Estimates, from a fitted model

# ML-estimated highest optical mode frequency [cm⁻¹]; ML-estimated volume per atom [Å³]; ML-estimated Young's modulus E [GPa]; ML-estimated formation enthalpy [eV/atom]; ML-estimated Debye temperature θ_D [K]
F2 | 1100 15.15 8.9 -0.22 160
Cs2K2SiF8 | 660 18.17 32.5 -3.31 240
CeAs0.98P0.02 | 180 27.6 101 -1.65 260
Rb7Ti3ZnF21 (rubidium titanium zinc fluoride) | 630 16.10 42.4 -3.35 260
GaSe2F | 400 21.2 47.2 -1.19 230
Al2FeS4 (aluminum iron sulfide) | 510 19.05 78 -1.15 370
I4/mmm Eu2PO4 | 840 14.51 113 -3.22 360
MgBa2SeO6 | 730 12.95 182 -2.45 470
SrZr0.7Se0.3O3 | 830 14.01 165 -3.13 460
Ir0.7O2Pt0.3 | 760 10.82 240 -0.74 400
Be2SnS4 (beryllium tin sulfide) | 570 18.65 79 -0.87 370
CaO2 (calcium oxide) | 900 12.15 138 -2.26 560
GdSO4 | 1100 12.75 103 -2.73 400
KAgN (potassium silver nitride) | 850 21.7 42.7 0.10 210
LiBa2ClO6 | 850 13.30 89 -1.84 360
NaBrO2 | 750 16.29 32.4 -0.76 240
Na4CaAs2 (sodium calcium arsenide) | 230 25.0 49.3 -0.74 320
Rb3KSe2O8 | 910 18.29 33.5 -1.63 240
RbLa5C2Cl10 | 560 27.2 43.0 -2.30 220
FeH3 | 1800 5.73 220 0.08 730
TmMnPO6 | 1100 11.35 177 -2.83 500
NaAgTe (sodium silver telluride) | 160 25.6 33.2 -0.60 170
K6SN4O8 | 1600 17.71 24.8 -1.19 250
Rb4Sr4ZnO7 (rubidium strontium zinc oxide) | 550 20.0 65 -2.24 280